# Predictions of a model fitted to DFT for materials that may not exist (not first-principles results)

Task: estimate the ML-r²SCAN result for Li2ScZn2Ni2Rh2 (P-4m2).
Answer: ΔH_f -0.38 eV atom⁻¹

Task: estimate the ML-r2SCAN+rVV10 with HSE06 band edges result for a hexagonal MoS2(0001)/cubic NaF(100) heterostructure.
Answer: valence band lineup (MoS2 measured from NaF) 2.93 eV

Task: estimate the ML-r²SCAN result for BaNa12MnGe3O14 (P-1).
Answer: electron effective mass m* 0.42 m₀

Task: estimate the ML-r²SCAN result for ZrVSi on AlGaN2(10-10).
Answer: γ_int 0.90 J/m^2